Formula  Space group  Theory  Optical constant n at 589 nm
LaPSe$_2$S$_2$  P4/mmm, no. 123  ML-r²SCAN+rVV10 shifted to the HSE06 gap  2.62
Rb$_2$CuP$_8$N$_{15}$  Pmmn, no. 59  ML-r²SCAN shifted to the HSE06 gap  1.91
CsCuMo$_3$O$_{10}$  P2$_1$/m, no. 11  ML-r²SCAN+U shifted to the HSE06 gap  2.60
rhombohedral perovskite praseodymium orthoaluminate  -  ML-r²SCAN shifted to the HSE06 gap  2.04
CsRb$_3$Na$_3$Li$_2$Br$_9$  P$\bar{1}$, no. 2  ML-r²SCAN+rVV10 shifted to the HSE06 gap  1.68
zinc bis(trifluoromethylsulfonyl)imide  P2$_1$/c, no. 14  ML-r²SCAN+rVV10 shifted to the HSE06 gap  1.54
Cs$_7$In$_2$Ag$_2$BiBr$_{18}$  P$\bar{1}$, no. 2  ML-r²SCAN shifted to the HSE06 gap with spin–orbit coupling  2.13
AsBrF$_2$  Pca2$_1$, no. 29  ML-r²SCAN shifted to the HSE06 gap  1.78
K$_2$PtH$_4$  P4$_2$/mnm, no. 136  ML-r²SCAN shifted to the HSE06 gap  1.78
LaCrWO6  P-31c  ML-r²SCAN+U shifted to the HSE06 gap  2.20
Y$_3$HfGa$_5$W$_2$O$_{20}$  Cmc2$_1$, no. 36  ML-r²SCAN shifted to the HSE06 gap  2.07
Ca$_2$InNbCl$_6$  P$\bar{1}$, no. 2  ML-r²SCAN+U+rVV10 shifted to the HSE06 gap  2.11
Si$_2$GePd$_3$S$_{12}$  C222$_1$, no. 20  ML-r²SCAN+rVV10 shifted to the HSE06 gap  3.39
Sr$_2$Sn$_7$GeS$_{10}$  P4/ncc, no. 130  ML-r²SCAN+rVV10 shifted to the HSE06 gap  4.06
Sr(MgH$_4$)$_2$  Fddd, no. 70  ML-r²SCAN shifted to the HSE06 gap  1.98
AgBi$_3$Te$_5$  P3m1, no. 156  ML-r²SCAN+rVV10 shifted to the HSE06 gap  6.02
LiHgCeO5  C2/c  ML-r²SCAN shifted to the HSE06 gap  2.33
C13H9BrF3N  P21/m  ML-r²SCAN+rVV10 shifted to the HSE06 gap  1.87
Na2Ca(O2)2  I-42d  ML-r²SCAN shifted to the HSE06 gap  1.67
GdBiTe2Br2  P4mm  ML-r²SCAN+rVV10 shifted to the HSE06 gap  3.70
Cs$_2$Po$_2$PdS$_4$  Fmmm, no. 69  ML-r²SCAN+rVV10 shifted to the HSE06 gap  3.26
K$_2$MgTi$_3$F$_{12}$  R$\bar{3}$m, no. 166  ML-r²SCAN+U shifted to the HSE06 gap  1.49
Ba4SrO5  I4/mmm  ML-r²SCAN shifted to the HSE06 gap with spin–orbit coupling  1.96
C$_{10}$H$_{10}$Cl$_6$N$_2$O$_2$Te  P$\bar{1}$, no. 2  ML-r²SCAN+rVV10 shifted to the HSE06 gap  1.94